Estimates for ideal, clean interfaces

Pm3̄m TbHg(111) deposited on Pm3̄m LaPd₃(111)
functional: estimated r2SCAN+rVV10
work of separation W_sep: 2.37 J/m²

I4/mmm In(110) on R-3c LaCuO3(01-12)
functional: estimated r2SCAN+rVV10
work of separation W_sep: 3.41 J/m²